an ML model of a dielectric-dependent hybrid with spin–orbit coupling predicts that PbZr0.75Ti0.25O3/Ba0.5Sr0.5Zr0.25Ti0.75O3 on SrZrO3(001) (remark: this method failed a lab check) has a CBO (Ba0.5Sr0.5Zr0.25Ti0.75O3 − PbZr0.75Ti0.25O3) of -0.5 eV.
ML-r²SCAN+rVV10 gives the tetragonal potassium tetrafluoroaluminate (001)/Mn5Si3-type Y5Si3(10-10) interface (remark: this method failed a lab check) a work of separation of 0.6 J/m^2.